Surrogate-model predictions

According to ML-estimated HSE06, the nearest-neighbour pair of Ta substituting for Hf and the Ag_Hf substitutional defect in HfO2 (Pca21) (remark: shallow levels aren't counted) has a thermodynamic charge transition level (-5/-6) from the valence band of 5.69 eV.

According to ML-predicted HSE06, Be occupying one Hf site adjacent to the In-on-Zr substitution in Hf0.5Zr0.5O2 in hafnia's polar orthorhombic form, with Hf and Zr in alternate (001) planes (remark: shallow levels aren't counted) has a ε(-1/-3) − E_V of 1.7 eV.